Estimated by a model fitted to DFT

ML-estimated r2SCAN+rVV10 run on cubic InAs(111)A/rhombohedral Sb2Te2Se(0001) junction finished: W_sep = 0.31 J/m²
ML-estimated r2SCAN+rVV10 run on SiO2(100) (rutile type)/Ba(110) interface (remark: this method failed a lab check: a work of adhesion's change between two substrates) finished: W_sep = 0.99 J/m²
ML-estimated r2SCAN+rVV10 run on tetragonal Sr2Nb5O9(001)/cubic ZnAl2O4(100) junction (remark: this method failed a lab check: work of separation) finished: W_sep = 2.55 J/m²
ML-estimated r2SCAN+rVV10 run on tetragonal TaAs(101)/cubic Mo3Ge(111) junction finished: W_sep = 3.86 J/m²
ML-estimated r2SCAN+rVV10 run on scheelite-structured SrMoO4(112)/Mo(110) interface (remark: this method failed a lab check: a work of adhesion's change between two substrates) finished: W_sep = 1.32 J/m²
ML-estimated r2SCAN+rVV10 run on spinel-structured MgAl2O4(001)/Be(0001) interface (remark: this method failed a lab check: a work of adhesion's change between two substrates) finished: W_sep = 0.65 J/m²
ML-estimated r2SCAN+rVV10 run on MAX-phase V2GaC(10-10)/cubic MgPd(110) junction finished: W_sep = 1.61 J/m²
ML-estimated r2SCAN+rVV10 run on andalusite-structured Al2SiO5(101)/Fe(110) interface (remark: this method failed a lab check: a work of adhesion's change between two substrates) finished: W_sep = 1.22 J/m²
ML-estimated r2SCAN+rVV10 run on trigonal Ge2As2Te5(0001)/hexagonal Na3Sb(0001) junction finished: W_sep = 0.46 J/m²
ML-estimated r2SCAN+rVV10 run on rock salt-structured TiN(110)/Pt3Sn(111) interface (remark: this method has passed no lab check, and failed one on pairs that react) finished: W_sep = 3.19 J/m²
ML-estimated r2SCAN+rVV10 run on cubic RuAl(110)/zinc-blende BN(110) junction (remark: this method failed a lab check: work of separation) finished: W_sep = 2.36 J/m²
ML-estimated r2SCAN+rVV10 run on tetragonal InGaSb2(100) [zincblende (110)]/tetragonal Cu2HgSiTe4(001) junction finished: W_sep = 0.46 J/m²